Estimates, from a fitted model

# ML-estimated Debye characteristic temperature [K]; ML-estimated average atomic volume [Å³]; ML-estimated bulk modulus [gigapascals]
KCo2P2 | 340 17.48 60
RbPt2Se3 | 140 26.2 27
Ba0.8Pb0.2Fe2Se2O | 220 22.0 46
Ge0.78Mo0.22 | 450 16.31 140
Ca0.35Sr0.65Pd3P | 230 17.38 110
Pt0.2Ni0.8 | 380 11.84 200
Rh2BSc | 450 12.90 220
BaNdNi2P3 | 330 19.66 80
LaCdSn | 230 28.0 57
SrCr2P2 | 340 18.16 71
YNi4B4 | 560 10.20 200
AgCuV0.6Ta0.4O4 | 310 12.37 90
LaCu0.396Ag0.004Te2 | 220 29.9 54
PtNi7 (space group Fm-3m, #225) | 410 11.51 200
Cr0.87Ru0.13 | 540 12.30 200
Ca2Sm9Ta3V2O28 | 420 13.31 140
NbIr2C2 | 340 11.72 300
Ta3Be2 | 370 14.20 200
Pt7Nb3 | 320 15.62 250
SnS0.6Se0.4 | 210 25.3 37
SmNiAs | 300 18.89 100
GdSbTe | 230 28.2 64
Cu2.96Ag0.04SbSe4 | 240 22.7 62
SrSe13 | 160 28.2 18
Li2IrPd | 300 13.27 120
CuPd2Pb2 | 180 18.81 90
SmPd2Pb (space group Fm-3m, #225) | 170 20.2 90
SrEu4Zn4As6 | 250 24.3 51
LiCaBi2 | 160 27.3 35
CrSeBr | 210 23.5 19
Bi0.0222Pd0.9894Se0.8896S0.0988 | 220 18.86 110
Nb3Si1.96Ge0.04 | 510 15.88 200